Estimates, from a fitted model

# ML-estimated hardness [HV]; ML-estimated polycrystalline bulk modulus [GPa]
BaCrTe₃ = 180, 37.5
SnSbSe [P2₁3] = 133, 39.0
CuSbPbS₂.₂₇Se₀.₇₃ = 122, 36.1
Ni3Ge2 = 575, 166
Sr₃LaCo₉Si₄Ge₁₈ = 741, 108
Ta₀.₇₆V₀.₂₄C = 3368, 327